Q: What does ML-HSE06 give for the (001) surface of SrCuP2O7 (space group P-1) (from the bulk band edges)?
A: The ionization potential is 8.0 eV.

Task: estimate the ML-r2SCAN+U result for Cu4GeO4 (space group I-4m2).
Answer: shear modulus 15 GPa

Q: What does ML-r2SCAN+rVV10 give for cobalt disilicide (111)/monolayer gallium telluride?
A: The unrelaxed work of separation is 0.3 J/m².

Task: estimate the ML-r²SCAN result for tetragonal DyNiCuSi2 (dysprosium nickel copper silicide) (space group I-4m2).
Answer: resistivity at 300 K 10 μΩ cm